Estimates from a network trained on simulations for known or invented materials (not simulated directly)

ML-DD-RSH-CAM gives Ag_Si in SiAs₂O₇ [#176] (remark: further charges may be stable) an acceptor ionization energy (0/-) of 3.42 eV.

ML-r²SCAN with HSE06 band edges gives C on O's site in Ba6SrZr(BO3)6 [R-3] (remark: further charges may be stable) an acceptor ionization energy (0/-) of 2.98 eV.

ML-DD-RSH-CAM predicts that Hᵢ in In₂Ti₂O₇ [#12] (remark: further charges may be stable) has an acceptor ionization energy (0/-) of 5.62 eV.

ML-r²SCAN+rVV10 with HSE06 band edges predicts that As vacancy in Sr2ZnAsP [Cmc21] (remark: further charges may be stable) has an acceptor ionization energy (0/-) of 1.22 eV.

ML-DFT-HSE06 predicts that N_O in calcium pyrotantalate [#12] (remark: further charges may be stable) has an acceptor ionization energy (0/-) of 2.33 eV.

ML-DD-RSH-CAM gives Cr on Li's site in LiGe2N3 [Cmc21] (remark: further charges may be stable) an acceptor ionization energy (0/-) of 4.65 eV.

ML-DD-RSH-CAM gives P_O in lanthanum oxysulphate [#15] (remark: further charges may be stable) an acceptor ionization energy (0/-) of 4.54 eV.

ML-DFT-HSE06 predicts that Cu_P in platinum diphosphide [#205] (remark: further charges may be stable) has an acceptor ionization energy (0/-) of 0.35 eV.

ML-DFT-HSE06 gives Li on Zn's site in CdZnTe2 [I-42d] (remark: further charges may be stable) an acceptor ionization energy (0/-) of 0.03 eV.

ML-r²SCAN with HSE06 band edges predicts that V_Cu in CuAl₃TeS₄ [#5] (remark: further charges may be stable) has an acceptor ionization energy (0/-) of 0.44 eV.

ML-r²SCAN with HSE06 band edges gives As vacancy in SrAs2O6 [C2/c] (remark: further charges may be stable) an acceptor ionization energy (0/-) of 2.65 eV.

ML-DFT-HSE06 gives Sb on Ge's site in CdZnGe2P4 [I-4] (remark: further charges may be stable) an acceptor ionization energy (0/-) of 1.69 eV.

ML-DFT-HSE06 predicts that Mg_Dy in Sr₂DyGaO₅ [#46] (remark: further charges may be stable; 4f levels left out) has an acceptor ionization energy (0/-) of 0.60 eV.

ML-DD-RSH-CAM predicts that S vacancy in In5AlS9 [P63cm] (remark: further charges may be stable) has an acceptor ionization energy (0/-) of 2.39 eV.

ML-DFT-HSE06 gives Hf vacancy in ZrHfO4 [I41/amd] (remark: further charges may be stable) an acceptor ionization energy (0/-) of 1.53 eV.

ML-r²SCAN+rVV10 with HSE06 band edges gives Al on Sn's site in MgIn2SnAs4 [I-42m] (remark: further charges may be stable) an acceptor ionization energy (0/-) of 0.01 eV.

ML-DFT-HSE06 predicts that O_F in SrMgZnF₆ [#163] (remark: further charges may be stable) has an acceptor ionization energy (0/-) of 3.89 eV.

ML-r²SCAN with HSE06 band edges predicts that C on O's site in Al2MoO6 [P42/mnm] (remark: further charges may be stable) has an acceptor ionization energy (0/-) of 1.78 eV.

ML-r²SCAN with HSE06 band edges gives O_P in CaIn₂P₂ [#194] (remark: further charges may be stable) an acceptor ionization energy (0/-) of 0.42 eV.

ML-DFT-HSE06 predicts that Al_Ge in CaGe₄O₉ [#5] (remark: further charges may be stable) has an acceptor ionization energy (0/-) of 1.13 eV.

ML-r²SCAN with HSE06 band edges gives Au vacancy in AuGaSe2 [Cc] (remark: further charges may be stable) an acceptor ionization energy (0/-) of 0.06 eV.

ML-DFT-HSE06 gives N on Be's site in Be4SiN4 [P-43m] (remark: further charges may be stable) an acceptor ionization energy (0/-) of 2.50 eV.

ML-r²SCAN with HSE06 band edges gives V_O in LiYO₂ [#14] (remark: further charges may be stable) an acceptor ionization energy (0/-) of 5.51 eV.

ML-r²SCAN+rVV10 with HSE06 band edges predicts that Cr on Te's site in Cd4TeSeS2 [I-42m] (remark: further charges may be stable) has an acceptor ionization energy (0/-) of 1.30 eV.

ML-r²SCAN with HSE06 band edges gives V_Al in strontium dialuminate [#15] (remark: further charges may be stable) an acceptor ionization energy (0/-) of 1.44 eV.

ML-DFT-HSE06 predicts that C on P's site in CaH2P4O12 [P21] (remark: further charges may be stable) has an acceptor ionization energy (0/-) of 2.16 eV.

ML-r²SCAN with HSE06 band edges gives Se on Sb's site in Hf2Pd2AlSb [I-42d] (remark: further charges may be stable) an acceptor ionization energy (0/-) of 0.85 eV.

ML-DFT-HSE06 predicts that Fe_N in Fe₁₁O₁₅N [#1] (remark: further charges may be stable) has an acceptor ionization energy (0/-) of 1.83 eV.

ML-DFT-HSE06 gives Ag_Cd in cadmium(II) telluride [#216] (remark: further charges may be stable) an acceptor ionization energy (0/-) of 0.17 eV.

ML-DD-RSH-CAM gives P vacancy in ZnZrP2 [P3m1] (remark: further charges may be stable) an acceptor ionization energy (0/-) of 0.78 eV.

ML-DFT-HSE06 predicts that Re on W's site in Ba2MgWO6 [Fm-3m] (remark: further charges may be stable) has an acceptor ionization energy (0/-) of 3.35 eV.

ML-DFT-HSE06 predicts that Mg_Al in InAlN₂ [#33] (remark: further charges may be stable) has an acceptor ionization energy (0/-) of 0.50 eV.